formula, space group, system, functional, remark, result
YCu4Ni8, "I4/mmm, no. 139", -, ML-r2SCAN meta-GGA, -, unscreened Drude plasma energy 3.60 eV
NaNdNiP6O18, "Cm, no. 8", -, ML-r2SCAN meta-GGA, 4f levels left out, estimated change in the smallest direct energy gap per unit volumetric strain -1.96 eV
Gd2O3, Pccn, "Mg on Gd's site, in the growth that favours it most", ML-r2SCAN with HSE06 band edges, further charges may be stable, defect formation energy at the valence band maximum (q = 0) 2.10 eV
YPt2ZnAl, I-4m2, -, ML-r2SCAN meta-GGA, -, absorptive part of the interband relative permittivity at 5 eV 6.19
HfInPd6, "Fmmm, no. 69", -, ML-r2SCAN meta-GGA, -, longitudinal wave velocity 4.61 km/s
"non-crystalline TiN (atomic ratio Ti:N = 86:14, 2.583 g/cc)", -, -, ML-r2SCAN with HSE06's shift, a learned potential made the glass; this method failed a lab check, n at 633 nm 2.639
P2N7H12Cl, R3, -, ML-r2SCAN meta-GGA, -, "Eg (r2SCAN, no SOC) 5.51 eV"
LaNiZnGa2, "Imm2, no. 44", -, ML-r2SCAN meta-GGA, -, E_coh per atom 3.65 eV per atom
Zr4CN3, "R-3m, no. 166", -, ML-r2SCAN meta-GGA, -, ρ 7.06 g cm⁻³
Eu2InAsO7, "Imma, no. 74", -, ML-r2SCAN meta-GGA, -, estimated band gap with SOC 0.02 eV
Sn4LaPd15, "P4/mmm, no. 123", -, ML-r2SCAN meta-GGA, -, net magnetization 0.000 μ_B/atom
NdYB2N4, "R32, no. 155", -, ML-r2SCAN + spin-orbit coupling, -, magnitude of the conduction-band spin splitting 0.1 meV